Within ML-DFT (r2SCAN), W–Y–Pd–Al amorphous alloy (51 at.% W, 24 at.% Y, 13 at.% Pd and 12 at.% Al) (remark: a learned potential made the glass) is found to have a mass density (ρ) of 11.3 g/cm3. Within ML-r2SCAN+rVV10, a-Ge–As–Te–Se (13 at.% Ge, 25 at.% As, 41 at.% Te and 21 at.% Se) (remark: a learned potential made the glass) is found to have a mass density (ρ) of 5.0 g/cm3. a-La-Zr-O-N (cation ratio La:Zr = 94:6, N/(N+O) = 0.39) was studied in ML-r2SCAN+rVV10 (remark: a learned potential made the glass), where its mass density (ρ) equals 6.0 g/cm3. Within ML-r2SCAN+rVV10, a-W0.38Nb0.3La0.24Si0.08Ox (remark: a learned potential made the glass) is found to have a mass density (ρ) of 5.3 g/cm3. a-TeHfNbOx (Te:Hf:Nb = 81:11:8) was studied in ML-r2SCAN+rVV10 (remark: a learned potential made the glass), where its mass density (ρ) equals 5.8 g/cm3. amorphous Si48Al34Ge18 oxide was studied in ML-r2SCAN+rVV10 (remark: a learned potential made the glass), where its mass density (ρ) equals 2.7 g/cm3. amorphous As35Si20Te45 was studied in ML-r2SCAN+rVV10 (remark: a learned potential made the glass), where its mass density (ρ) equals 4.7 g/cm3. amorphous Sb24S63Se13 was studied in ML-r2SCAN+rVV10 (remark: a learned potential made the glass), where its mass density (ρ) equals 3.6 g/cm3. Ni–Ti–Al amorphous alloy (58 at.% Ni, 35 at.% Ti and 7 at.% Al) was studied in ML-DFT (r2SCAN) (remark: a learned potential made the glass), where its mass density (ρ) equals 6.9 g/cm3. Within ML-r2SCAN+rVV10, a-Al-Si-O-N (cation ratio Al:Si = 55:45, N/(N+O) = 0.26) (remark: a learned potential made the glass) is found to have a mass density (ρ) of 2.9 g/cm3. a-AlSiLaOx (Al:Si:La = 91:5:4) was studied in ML-r2SCAN+rVV10 (remark: a learned potential made the glass), where its mass density (ρ) equals 3.3 g/cm3. Within ML-DFT (r2SCAN), Fe–Co–Hf–B amorphous alloy (28 at.% Fe, 25 at.% Co, 15 at.% Hf and 32 at.% B) (remark: a learned potential made the glass) is found to have a mass density (ρ) of 9.4 g/cm3. Within ML-DFT (r2SCAN), amorphous Fe30B21Co49 (remark: a learned potential made the glass) is found to have a mass density (ρ) of 7.9 g/cm3. Within ML-r2SCAN+rVV10, amorphous Al56La44 oxide (remark: a learned potential made the glass) is found to have a mass density (ρ) of 4.8 g/cm3. Within ML-DFT (r2SCAN), amorphous Co68Te17B15 (remark: a learned potential made the glass) is found to have a mass density (ρ) of 8.0 g/cm3. a-InSnZrOx (In:Sn:Zr = 87:10:3) was studied in ML-r2SCAN+rVV10 (remark: a learned potential made the glass), where its mass density (ρ) equals 6.8 g/cm3. Within ML-r2SCAN+rVV10, a-Y–Te–S (25 at.% Y, 54 at.% Te and 21 at.% S) (remark: a learned potential made the glass) is found to have a mass density (ρ) of 5.1 g/cm3. a-Ti0.56W0.44Ox was studied in ML-r2SCAN+rVV10 (remark: a learned potential made the glass), where its mass density (ρ) equals 4.9 g/cm3. Within ML-r2SCAN+rVV10, a-In–Si–As (10 at.% In, 33 at.% Si and 57 at.% As) (remark: a learned potential made the glass) is found to have a mass density (ρ) of 4.5 g/cm3. a-Co–B–P (46 at.% Co, 13 at.% B and 41 at.% P) was studied in ML-DFT (r2SCAN) (remark: a learned potential made the glass), where its mass density (ρ) equals 6.0 g/cm3. a-In0.39Zn0.25W0.22Sn0.14Ox was studied in ML-r2SCAN+rVV10 (remark: a learned potential made the glass), where its mass density (ρ) equals 6.7 g/cm3. Within ML-DFT (r2SCAN), Ta–Y–B amorphous alloy (85 at.% Ta, 7 at.% Y and 8 at.% B) (remark: a learned potential made the glass) is found to have a mass density (ρ) of 14.6 g/cm3. amorphous Pb48La41Al11 oxide was studied in ML-r2SCAN+rVV10 (remark: a learned potential made the glass), where its mass density (ρ) equals 7.0 g/cm3. amorphous Zn61W23Ge16 oxide was studied in ML-r2SCAN+rVV10 (remark: a learned potential made the glass), where its mass density (ρ) equals 5.7 g/cm3.